Estimated by a model fitted to DFT

crystal	space group	system	functional	remark	result
bixbyite indium oxide	-	Sb-on-In substitution adjacent to a Si-on-In substitution	surrogate DFT-HSE06	-	pairing energy for neutral pair from neutral constituents (positive = bound) -0.23 eV
monoclinic hafnium oxide	-	Nb-on-Hf substitution adjacent to a W-on-Hf substitution	estimated DFT-HSE06	shallow levels aren't counted	trap level E$_{t}$ − E$_{v}$ (3+/2+) 2.67 eV
zinc-blende ZnTe	F-43m, No. 216	Mo$_{\mathrm{i}}$ migration, triply positive	ML-DFT-HSE06	-	migration barrier 1.5 eV
alpha-quartz silica	P3$_{2}$21, No. 154	Al-on-Si substitution adjacent to the O self-interstitial	ML-DFT-HSE06	-	pairing energy for Al$_{\mathrm{Si}}^{•}$ + O$_{\mathrm{i}}^{•}$ → (Al$_{\mathrm{Si}}$–O$_{\mathrm{i}}$)$^{••}$ (positive = bound) 1.77 eV
β-silicon nitride	-	Fe-on-Si substitution adjacent to a Mg-on-Si substitution	surrogate DFT-HSE06	shallow levels aren't counted	trap depth E$_{c}$ − E$_{t}$ (1+/0) 5.58 eV
ZB gallium arsenide	-	Ba-on-Ga substitution adjacent to a Fe-on-Ga substitution	ML-predicted DFT-HSE06	shallow levels aren't counted	trap depth E$_{c}$ − E$_{t}$ (1+/0) 1.19 eV
beta-Ga2O3	C2/m	Mn on Ga's site next to interstitial N	estimated DFT-HSE06	-	pairing energy for Fermi level at the host's own trapped hole's level (positive = bound) -1.04 eV
hexagonal boron nitride	-	Mg-on-B substitution adjacent to the N vacancy	surrogate DFT-HSE06	-	pairing energy for Mg$_{\mathrm{B}}^{×}$ + V$_{\mathrm{N}}^{•}$ → (Mg$_{\mathrm{B}}$–V$_{\mathrm{N}}$)$^{•}$ (positive = bound) 3.79 eV
rutile titanium dioxide	P4$_{2}$/mnm, No. 136	O vacancy adjacent to Cl at an interstitial site	surrogate DFT-HSE06	shallow levels aren't counted	trap level E$_{t}$ − E$_{v}$ (3+/2+) 1.98 eV
wurtzite GaN	P63mc	Mo on Ga's site next to S on N's site	ML-estimated DFT-HSE06	-	pairing energy for Fermi energy at the valence band edge (positive = bound) -1.83 eV
wurtzite beryllium oxide	P6$_{3}$mc, No. 186	Li-on-Be substitution adjacent to a Mo-on-Be substitution	estimated DFT-HSE06	-	pairing energy for neutral pair from neutral constituents (positive = bound) 5.47 eV
diamond cubic silicon	-	Fe at an interstitial site adjacent to O at an interstitial site	ML-estimated DFT-HSE06	-	pairing energy for Fe$_{\mathrm{i}}^{×}$ + O$_{\mathrm{i}}^{×}$ → (Fe$_{\mathrm{i}}$–O$_{\mathrm{i}}$)$^{×}$ (positive = bound) 0.43 eV
hexagonal La2O3	P-3m1	B on La's site next to Be on La's site	surrogate DFT-HSE06	shallow levels aren't counted	trap level E$_{t}$ − E$_{v}$ (1-/3-) 4.69 eV
zinc-blende boron arsenide	F-43m, No. 216	Cd$_{\mathrm{i}}$ migration, doubly positive	ML-predicted DFT-HSE06	-	migration barrier 1.4 eV
3C-silicon carbide	F-43m, No. 216	Co$_{\mathrm{i}}$ migration, doubly positive	ML-predicted DFT-r2SCAN	-	migration barrier 2.52 eV
monoclinic zirconia	P2$_{1}$/c, No. 14	C-on-O substitution adjacent to an In-on-Zr substitution	ML-DFT-HSE06	shallow levels aren't counted	trap level E$_{t}$ − E$_{v}$ (0/3-) 3.24 eV
α-Al2O3	R-3c	Li on Al's site next to Y on Al's site	ML-DFT-HSE06	-	pairing energy for Li$_{\mathrm{Al}}$′ + Y$_{\mathrm{Al}}^{×}$ → (Li$_{\mathrm{Al}}$–Y$_{\mathrm{Al}}$)′ (positive = bound) 0.53 eV
B3 aluminum arsenide	-	I-on-As substitution adjacent to a W-on-Al substitution	ML-estimated DFT-HSE06	shallow levels aren't counted	trap level E$_{t}$ − E$_{v}$ (2+/1+) 1.03 eV
monoclinic HZO	Pc, No. 7	Ag-on-Hf substitution adjacent to an Y-on-Hf substitution, compositionally ordered alloy	ML-DFT-HSE06	-	pairing energy for Ag$_{\mathrm{Hf}}$′′′ + Y$_{\mathrm{Hf}}$′ → (Ag$_{\mathrm{Hf}}$–Y$_{\mathrm{Hf}}$)′′′′ (positive = bound) -0.35 eV
wurtzite aluminum nitride	P6$_{3}$mc, No. 186	As-on-Al substitution adjacent to an As-on-N substitution	ML-DFT-HSE06	-	pairing energy for Fermi energy at the conduction band edge (positive = bound) 1.21 eV
rock-salt magnesium oxide	Fm-3m, No. 225	diffusion of O-site Te via O vacancies, doubly positive	ML-DFT-r2SCAN	-	migration barrier 3.84 eV
zircon-type hafnium silicate	-	S-on-O substitution adjacent to C at an interstitial site	surrogate DFT-HSE06	shallow levels aren't counted	trap level E$_{t}$ − E$_{v}$ (0/1-) 4.69 eV
ordered crystalline IGZO	P2/m, No. 10	Si$_{\mathrm{i}}$ migration, doubly positive	estimated DFT-r2SCAN	-	migration barrier 1.25 eV
cubic carbon	Fd-3m, No. 227	Cl substitutional adjacent to a Hf substitutional	ML-predicted DFT-HSE06	-	pairing energy for Cl$_{\mathrm{C}}^{••}$ + Hf$_{\mathrm{C}}^{×}$ → (Cl$_{\mathrm{C}}$–Hf$_{\mathrm{C}}$)$^{••}$ (positive = bound) 1.28 eV
B4 zinc oxide	-	Cr at an interstitial site adjacent to Fe at an interstitial site	surrogate DFT-HSE06	-	pairing energy for Cr$_{\mathrm{i}}^{•}$ + Fe$_{\mathrm{i}}^{•}$ → (Cr$_{\mathrm{i}}$–Fe$_{\mathrm{i}}$)$^{••}$ (positive = bound) 0.09 eV
3C-gallium phosphide	-	Ga vacancy adjacent to Mn at an interstitial site	ML-DFT-HSE06	shallow levels aren't counted	trap level E$_{t}$ − E$_{v}$ (1-/2-) 1.51 eV
bixbyite scandium oxide	-	Sc vacancy adjacent to Ni at an interstitial site	ML-estimated DFT-HSE06	-	pairing energy for neutral pair from neutral constituents (positive = bound) 5.88 eV
zinc-blende SiGe	-	P-on-Si substitution adjacent to a Zn-on-Si substitution, compositionally ordered alloy	ML-predicted DFT-HSE06	-	pairing energy for P$_{\mathrm{Si}}^{•}$ + Zn$_{\mathrm{Si}}$′′ → (P$_{\mathrm{Si}}$–Zn$_{\mathrm{Si}}$)′ (positive = bound) 0.64 eV
α-quartz germanium dioxide	P3$_{1}$21, No. 152	K-on-Ge substitution adjacent to a Mn-on-Ge substitution	estimated DFT-HSE06	-	pairing energy for K$_{\mathrm{Ge}}$′ + Mn$_{\mathrm{Ge}}^{×}$ → (K$_{\mathrm{Ge}}$–Mn$_{\mathrm{Ge}}$)′ (positive = bound) 1.83 eV
fluorite-type nickel disilicide	Fm-3m, No. 225	diffusion of Si-site Hf via Si vacancies	ML-estimated DFT-r2SCAN	-	migration barrier 2.03 eV
ZnS	F-43m	Ta migration by the vacancy mechanism, zinc-blende, on Zn's site, paired with a vacancy of Zn, charge +1	surrogate DFT-r2SCAN	-	migration barrier 1.7 eV
sinoite (disilicon dinitride oxide)	-	Cu-on-Si substitution adjacent to H at an interstitial site	ML-estimated DFT-HSE06	shallow levels aren't counted	trap level E$_{t}$ − E$_{v}$ (1-/2-) 2.83 eV